CsFr2SiF7(211) in P4/mbm, from the bulk band edges / ML-HSE / E_vac − E_VBM: 7.17 eV
ordered In0.75Al0.25Sb(100) in P-43m, from the bulk band edges / ML-r2SCAN+rVV10 / E_vac − E_VBM: 4.57 eV